Machine-learning estimates, not calculations

Compound & Method & Remark & Work of separation (WoS) [J/m2] \\
\hline
silicon carbide (110) [F-43m]/cubic rubidium iodide (110) interface & ML-estimated r2SCAN+rVV10 & - & 0.57 \\
P4/mmm MnPd(110) on I4/mcm Ta2Ni(101) & ML-estimated r2SCAN+rVV10 & - & 3.98 \\
tetragonal bismuth oxytelluride (103)/tetragonal silver aluminum sulfide (101) interface & ML-estimated r2SCAN+rVV10 & - & 0.8 \\
hexagonal ruthenium(0001)/cubic lanthanum tristannide (111) interface & ML-estimated r2SCAN+rVV10 & - & 3.04 \\
tetragonal Ba2OTe(001)/cubic scandium nitride (100) interface & ML-estimated r2SCAN+rVV10 & - & 0.4 \\
C15 ZrW2(110)/fcc aluminum(111) interface & ML-estimated r2SCAN+rVV10 & - & 4.26 \\
cubic barium selenide (100)/trigonal silica(10-11) interface & ML-estimated r2SCAN+rVV10 & - & 1.47 \\
bcc vanadium(110)/cubic indium oxide (110) interface & ML-estimated r2SCAN+rVV10 & this method failed a lab check: work of separation & 3.89 \\